Estimates, from a fitted model

Columns: ML-estimated resistivity ρ [μΩ·cm]; ML-estimated bulk modulus [GPa]; ML-estimated modulus of rigidity [GPa]; ML-estimated room-temperature thermal conductivity [W/(m K)]
Ti4Pb2S, 176 104 47.5 1.8
VIrSi, 258 227 110 9
NbCu2Ge2, 82 137 62 11
Ca3AgGe, 55 38.1 20.7 7.6
Ho3CoB7, 65 173 140 11
SnCr2P2, 166 94 57 7.6
Ge0.12Sn1.88Te3, 153 29.7 12.8 0.61
Co0.18Ni0.82Sb3, 59 88 43.7 15
NdRh0.97Fe0.03Si2, 56 128 56 17
NaYb(FeAs)4, 248 66 32.5 2.8
HoSiAu2, 46.7 122 34.5 17
InSnPd2, 31.1 116 28.4 25
Ta0.49Mo0.51, 7.0 230 86 120
Sm(LiGe)2, 43.5 58 44.3 19
CePt3, 99 171 53 5.1
P-4m2 Sr2CuBi3, 59 39.2 21.6 7.5